# Learned estimates of DFT results for real and hypothetical materials (not first-principles results)

We ran ML-r²SCAN on the (10-10) surface of UAu3 (space group P63/mmc) and found that its surface formation energy is 0.99 J/m^2.
We ran ML-r2SCAN+rVV10 on La2PbGe (space group P63) and found that its formation energy per atom is -0.86 eV/atom.
When TaPdAl (space group F4̄3m) is calculated with ML-r2SCAN, quasi-harmonic to first order, the αV/3 at room temperature (r2SCAN) is 6.0 ppm/°C.
When Co₂TiSi₄O₁₂ (space group P1̄) is calculated with ML-r2SCAN+U+rVV10, the shear elastic modulus is 50 GPa.